Hf3GeC2 [P63/mmc] | ML-r2SCAN | estimated energy gap including spin-orbit interaction 0.00 eV
Ra(BiF4)2 [C2/m] | ML-r2SCAN shifted to the HSE06 gap | zero-frequency electronic birefringence Δn(0) 0.0216
RbKS(001) surface [No. 129], from the bulk band edges | ML-HSE06 | EA 0.07 eV
LaMgCu [No. 38] | ML-r2SCAN | imaginary part of the interband dielectric function at 0.5 eV 85
GaN/In0.0625Al0.25Ga0.6875N on ZnO(0001) | ML-HSE06+SOC | estimated energy gap of In₀.₀₆₂₅Al₀.₂₅Ga₀.₆₈₇₅N 3.33 eV
Mg₂ZnSi₃Sn₆O₁₅ [No. 2], neutral silicon vacancy defect, Si-rich | ML-r2SCAN+rVV10 | ΔM_net 0.08 μ_B
V3Ti13 [Amm2] | ML-r2SCAN | root mean square (RMS) electron velocity on the Fermi surface 2.29 ×10⁵ m/s
LaPdRhSbSe [No. 129] | ML-r2SCAN | lowest plasma frequency ωp 1.91 eV
Y₂Au₂Ag [No. 139] | ML-r2SCAN | imaginary part of the interband dielectric function at 1.25 eV 17.9
La₄GeSb₂As [No. 10] | ML-r2SCAN+rVV10 | optical absorption per unit volume of a small spherical particle in water between 400 and 700 nm 13.2 μm²/μm³
Fr₂TlScF₆ [No. 225] | ML-r2SCAN | energy of formation including the spin-orbit interaction -3.31 eV per atom
KNpTe₂ [No. 166] | ML-r2SCAN+rVV10 | valence-band separation Ev1 − Ev2 within the VBM spin channel 0.049 eV
Y₁₈Bi₂Pt₃Se₄ [No. 189] | ML-r2SCAN+rVV10 | estimated energy gap including spin-orbit interaction 0.00 eV
NaBr3O8 [P-4], at 300 K | ML-r2SCAN | heat-capacity-weighted anharmonic linewidth-to-frequency ratio in percent 7.19
SrCeAsO₆ [No. 149] | ML-r2SCAN | ab-plane hole mass 5.9 m0
SnCoOF2 [C2/m] | ML-r2SCAN+rVV10 | mean vibrational frequency 249 cm-1
Ba₄La₂Pt₃Au₃ [No. 147] | ML-r2SCAN | lightness (L*) 69.6
Cu4TiO4 [Pban] | ML-r2SCAN+U | saturation magnetization 0.002 T
BaAgSbRh [No. 63] | ML-r2SCAN+rVV10 | density of electronic states at εF 0.496 per eV per atom
La6Si2Te3S [C2/m] | ML-r2SCAN+rVV10 | imaginary part of the interband dielectric function at 1.5 eV 8.4
Ta₄ZrCr₄ [No. 139] | ML-r2SCAN | width of the energy range where the principal components of Re ε differ in sign 0.000 eV
Sc8As3SnS3 [R-3m] | ML-r2SCAN | bare Drude plasma energy 2.68 eV
junction between In₀.₇₅Ga₀.₂₅As₀.₈₇₅Sb₀.₁₂₅ and GaAsSb (43.75% Sb) grown on InAs₀.₈₁₂₅P₀.₁₈₇₅(110) | ML-HSE06+SOC | estimated energy gap of GaAs₀.₅₆₂₅Sb₀.₄₃₇₅ 0.327 eV
ScMgSn₂ [No. 123] | ML-r2SCAN | total solar absorptance of an opaque surface 30.7 %